Predictions of a model fitted to DFT for known or invented materials (not first-principles results)

Q: What does ML-r²SCAN+rVV10 give for triclinic Ba(SbF6)2 (space group P1)?
A: The Debye temperature of the mean phonon frequency is 568 K.

Q: What does ML-r²SCAN give for orthorhombic YFeSi (space group Pnma)?
A: The Debye temperature of the mean phonon frequency is 381 K.

Task: estimate the ML-r²SCAN+rVV10 result for HfNBr (space group Pmmn).
Answer: Debye temperature of the mean phonon frequency 527 K

Q: What does ML-r²SCAN+rVV10 give for monoclinic barium thiosilicate (space group P2_1/m)?
A: The Debye temperature of the mean phonon frequency is 407 K.

Q: What does ML-r²SCAN give for Pd2GaSn (space group Fm-3m)?
A: The Debye temperature of the mean phonon frequency is 204 K.

Task: estimate the ML-r²SCAN result for CuZnGeS4 (space group Imma).
Answer: Debye temperature of the mean phonon frequency 406 K

Task: estimate the ML-r²SCAN+rVV10 result for orthorhombic FrHBrCl (space group Pmmn).
Answer: Debye temperature of the mean phonon frequency 526 K

Q: What does ML-r²SCAN+rVV10 give for rhombohedral beryllium sulfide (space group R-3m)?
A: The Debye temperature of the mean phonon frequency is 737 K.

Task: estimate the ML-r²SCAN result for CdCu3O4 (space group P3m1).
Answer: Debye temperature of the mean phonon frequency 580 K

Q: What does ML-r²SCAN give for orthorhombic Ca3Ga2Si2 (space group Immm)?
A: The Debye temperature of the mean phonon frequency is 343 K.

Q: What does ML-r²SCAN give for monoclinic Sr2SiIrO6 (space group P2_1/c)?
A: The Debye temperature of the mean phonon frequency is 671 K.

Q: What does ML-r²SCAN+rVV10 give for tetragonal BaNiSn (space group P4/nmm)?
A: The Debye temperature of the mean phonon frequency is 205 K.

Task: estimate the ML-r²SCAN+U result for triclinic SrVO3 (space group P1).
Answer: Debye temperature of the mean phonon frequency 638 K

Task: estimate the ML-r²SCAN+rVV10 result for Ca3Zn2Cd17Hg6Te28 (space group P1).
Answer: Debye temperature of the mean phonon frequency 190 K

Task: estimate the ML-r²SCAN result for orthorhombic Sc3InO (space group Cmcm).
Answer: Debye temperature of the mean phonon frequency 420 K

Q: What does ML-r²SCAN+rVV10 give for orthorhombic CaYRhSe3 (space group Cmcm)?
A: The Debye temperature of the mean phonon frequency is 266 K.

Task: estimate the ML-r²SCAN result for monoclinic Li4Sb2S6 (space group C2/m).
Answer: Debye temperature of the mean phonon frequency 370 K

Task: estimate the ML-r²SCAN result for tetragonal DyPd4Cd (space group I-4m2).
Answer: Debye temperature of the mean phonon frequency 228 K

Task: estimate the ML-r²SCAN result for orthorhombic magnesium tungstate (space group Pnc2).
Answer: Debye temperature of the mean phonon frequency 773 K

Q: What does ML-r²SCAN give for monoclinic RbLi3S2O2 (space group C2/m)?
A: The Debye temperature of the mean phonon frequency is 592 K.

Task: estimate the ML-r²SCAN result for triclinic magnesium peroxide (space group P-1).
Answer: Debye temperature of the mean phonon frequency 794 K

Task: estimate the ML-r²SCAN result for SrIr2(SeO3)4 (space group P2/m).
Answer: Debye temperature of the mean phonon frequency 705 K

Task: estimate the ML-r²SCAN result for orthorhombic Ba2Bi2O (space group Pccm).
Answer: Debye temperature of the mean phonon frequency 226 K